Estimates for ideal, clean interfaces

Fddd RuAl2(111) deposited on Pnma GaO2H(100) | surrogate r²SCAN+rVV10 | work of separation W_sep 1.42 J/m^2
Pm-3m SrMg(111) deposited on F-43m BeSe(110) | surrogate r²SCAN+rVV10 (remark: this method failed a lab check: work of separation) | work of separation W_sep 0.84 J/m^2
Pm-3m YZn(100) deposited on Fm-3m LaN(100) | surrogate r²SCAN+rVV10 (remark: this method failed a lab check: work of separation) | work of separation W_sep 1.62 J/m^2
Cmmm Ta5B6(111) deposited on R-3m SrNiF6(11-20) | surrogate r²SCAN+rVV10 (remark: this method failed a lab check: work of separation) | work of separation W_sep 3.44 J/m^2
R-3m Bi(0001) on R-3m Ca2AsI(10-11) | surrogate r²SCAN+rVV10 (remark: this method failed a lab check: work of separation) | work of separation W_sep 0.3 J/m^2
Cccm SrGa2Te4(010) deposited on F-43m BAs(111)B | surrogate r²SCAN+rVV10 | work of separation W_sep 0.63 J/m^2
Pm-3m ScRh3(111) deposited on Pm-3m YbPd(111) | surrogate r²SCAN+rVV10 | work of separation W_sep 2.96 J/m^2
P63/mmc Be(10-11) on P63/mcm Zr5Al3C(10-10) | surrogate r²SCAN+rVV10 | work of separation W_sep 3.07 J/m^2
Imm2 Cu2SnTe3(010) deposited on P63/mmc GaS(0001) | surrogate r²SCAN+rVV10 (remark: this method failed a lab check: work of separation) | work of separation W_sep 0.19 J/m^2
I4/mmm TiAl3(112) deposited on P-6m2 NbN(10-10) | surrogate r²SCAN+rVV10 | work of separation W_sep 2.64 J/m^2
P42/mnm TiO2(100) on P-3m1 CaMg2Sb2(10-11) | surrogate r²SCAN+rVV10 | work of separation W_sep 0.7 J/m^2
Pm-3m ZrIr3(100) on Fm-3m Ir(110) | surrogate r²SCAN+rVV10 | work of separation W_sep 5.73 J/m^2